Estimates, from a fitted model

Columns: ML-estimated second-order elastic constant C12 [gigapascals]; ML-estimated bulk modulus B [GPa]; ML-estimated shear modulus G [GPa]; ML-estimated energy of formation [eV per atom]; ML-estimated melting point [kelvins]
Co0.07Pt0.93 is 221, 284, 73, 0.02, 1801
Er₀.₈Bi₀.₂I₃ is 8.8, 14.0, 7.9, -1.27, 964
La₀.₅₈Sb₆.₄₂Mo₃ is 70, 105, 59, -0.25, 1550
Co₀.₈₅Mn₀.₁₅ is 142, 161, 80, -0.04, 1618
EuF (Fm-3m, cubic) is 31.3, 51, 27, -3.06, 1545
NbFe₄Pt is 137, 204, 90, -0.22, 1760
S₀.₂₅PbSe₀.₇₅ (Fm-3m, cubic) is 18.6, 52, 27, -0.50, 1312
Be₀.₀₃Zn₀.₉₇CO₃ (R-3c, rhombohedral) is 115, 125, 55, -1.71, 1131
Cs₀.₄Ca₀.₆ is 5.2, 6.8, 3.1, -0.03, 635
Ce0.6Sm0.4N is 84, 139, 76, -1.78, 2378
Ru₂MnCu is 158, 203, 100, -0.02, 1709
Li₃GaO₃ is 53, 87, 55, -2.27, 1487
Sc₂GeF₂ is 58, 82, 47, -2.73, 1651
LuNi2Ga2C is 109, 147, 57, -0.51, 1504
Ti0.34Ce0.66 is 20.8, 34.0, 18, -0.06, 946
Cr₀.₃Mo₀.₇B₂ is 133, 271, 180, -0.39, 2412